Ba2LaMn3O7 in P4/mbm / ML-DFT (r2SCAN) / Young's modulus: 169 GPa
Ba5Ge5Pd2Pt3 in Amm2 / ML-DFT (r2SCAN) / Young's modulus: 59 GPa
Pb2Mn5O12 in P-1 / ML-r2SCAN+U+rVV10 / Young's modulus: 105 GPa
Ra4HfSb2S3 in R-3m / ML-r2SCAN+rVV10 / Young's modulus: 59 GPa
PoVF5 in C2/c / ML-r2SCAN+U / Young's modulus: 49.0 GPa
Zr2PtCu in P21/m / ML-DFT (r2SCAN) / Young's modulus: 120 GPa
Ca3AlP3 in Pnma / ML-DFT (r2SCAN) / Young's modulus: 88 GPa
Zr12Ti2TcSiO32 in Fmm2 / ML-DFT (r2SCAN) / Young's modulus: 182 GPa